Estimates only: a machine-learned model predicted what each named method would give, and no value below is a calculation or measurement. Some random noise has been added.

The surrogate HSE06 value of the incremental interstitial binding energy for the defect in germanium made by adding the Ti_i defect to the vacancy-centred Be3V cluster (remark: all defects neutral) is 2.54 eV.
With the surrogate HSE06 functional, the neutral-state binding energy for the Ti_i defect immediately neighbouring a single Ni interstitial in germanium works out to 1.23 eV.
For the Nb_i defect at the interface of Si(110) with an overlayer of Sc2Pt (relaxed from COD 2106085) (remark: an idealized interface), the interface segregation energy at the surrogate r2SCAN level of theory is -1.7 eV.
The surrogate r2SCAN+rVV10 work of adhesion (energy per area to part the interface into relaxed surfaces, leaving the impurity where the energy is lower) for Cu(001) bonded to HfO2(110) (polar orthorhombic hafnia structure) with 0.17 ML of Cl in between (remark: this method failed a lab check: a work of adhesion's change between two substrates) is 0.45 J/m².
For a system consisting of the nearest-neighbour configuration of Al on the W sublattice and Li at an interstitial site in WSe2 (P63/mmc) (remark: all defects neutral), the surrogate HSE06 pair binding energy is about 0.97 eV.
Applied to a complex of Sr substituting for Ge and Mn substituting for Ge at nearest-neighbour separation in Ge, surrogate HSE06 gives the pair binding energy (energy of the isolated neutral defects minus that of the neutral pair) as 1.5 eV.
Within surrogate r2SCAN, the film-substrate work of separation (including relaxation, with the impurity remaining on the surface where it is more stable) for Pt(111) bonded to lithium niobate-type LiNbO3(11-20) with F at an areal density of 2.4 nm^-2 in between (remark: not checked against measurements) comes to 1.0 J/m².
For Pt at an interstitial site at the interface that Si(001) forms with TaB2 (remark: an idealized interface), the surrogate r2SCAN segregation energy (final minus initial energy as the dopant leaves the semiconductor interior for the best interface site) is about -2.4 eV.
Evaluating the interstitial binding energy (relative to the existing neutral cluster and a distant neutral interstitial, positive if bound) for the Ag_i defect trapped by a vacant site bordered by three B in substitutional positions in silicon with surrogate HSE06 gives 4.46 eV.
Surrogate r2SCAN dopant segregation energy (positive if the dopant prefers the semiconductor interior to every interface site) for one Be atom in place of a host Ge atom at the junction of HfW2 (relaxed from COD 1538989) and Ge(001) (remark: an idealized interface): about -1.3 eV.
